Be2Tl6CdGe3Te12 (space group P1, #1) by ML-r²SCAN → cohesive energy 2.8 eV per atom
YMgAuIn (space group F-43m, #216) by ML-r²SCAN → cohesive energy 3.5 eV per atom
LiBa3AlSbO6 (space group C2, #5) by ML-r²SCAN → cohesive energy 5.2 eV per atom
ScCr2Ga4SnRh4 (space group P-3m1, #164) by ML-r²SCAN → cohesive energy 4.5 eV per atom
ScCoRhSn (space group F-43m, #216) by ML-r²SCAN → cohesive energy 5.0 eV per atom
Pd6AuHg9S2 (space group P-4m2, #115) by ML-r2SCAN+rVV10 → cohesive energy 2.6 eV per atom
Lu2Mg6Th2O6S7 (space group P-4m2, #115) by ML-r²SCAN → cohesive energy 5.7 eV per atom
HfZnFePd6 (space group P-3m1, #164) by ML-r²SCAN → cohesive energy 4.7 eV per atom
GaAlCl6 (space group I-42m, #121) by ML-r2SCAN+rVV10 → cohesive energy 3.4 eV per atom
Au2CuNbTe4 (space group Fddd, #70) by ML-r2SCAN+rVV10 → cohesive energy 3.8 eV per atom
OsAsSb (space group P21/c, #14) by ML-r²SCAN → cohesive energy 4.7 eV per atom
Y3Sb2S (space group Immm, #71) by ML-r2SCAN+rVV10 → cohesive energy 5.3 eV per atom
Y3AsPd12Rh4 (space group P41, #76) by ML-r²SCAN → cohesive energy 4.8 eV per atom
LaNb3O8 (space group Amm2, #38) by ML-r²SCAN → cohesive energy 6.9 eV per atom
InFeNi2 (space group P-6m2, #187) by ML-r²SCAN → cohesive energy 4.0 eV per atom
BeNb2AlPt12 (space group R-3m, #166) by ML-r²SCAN → cohesive energy 6.2 eV per atom
GdIn2O4 (space group P21/m, #11) by ML-r²SCAN → cohesive energy 5.3 eV per atom
Ba5CaSn3 (space group P63/mcm, #193) by ML-r²SCAN → cohesive energy 3.1 eV per atom
Sc2PaTiN (space group P4/mmm) by ML-r²SCAN → cohesive energy 5.6 eV per atom
Sr3Sc2N4 (space group Pnnm, #58) by ML-r²SCAN → cohesive energy 4.9 eV per atom
Sr2ZrO3 (space group Immm, #71) by ML-r²SCAN → cohesive energy 5.9 eV per atom
Li3Ho4F15 (space group Pmma, #51) by ML-r²SCAN → cohesive energy 5.7 eV per atom
La3Rh2Pt (space group P21/m, #11) by ML-r²SCAN → cohesive energy 5.7 eV per atom
Sc3La2Ba (space group P4/mmm, #123) by ML-r²SCAN → cohesive energy 3.6 eV per atom